A fitted model's guesses for known or invented materials (not calculations)

Calculations on CaMgCl4 (Cmc21) with ML-PBEsol+U yield a maximum shear piezoelectric coefficient d of 17.7 pC/N.

With ML-r²SCAN+U, we obtain for Rb2Mn2TeOF9 (I4mm) an effective electron mass in the c direction of 6.4 m₀.

Calculations on CdZn2Se3 (Cmc21) with ML-HSE06 yield an estimated direct gap Eg^dir of 2.12 eV.

Calculations on a (0001)-oriented surface of Hf3Zr4 (P63/m) with ML-r²SCAN yield a tensile surface stress τ averaged over in-plane directions of 1.39 N/m.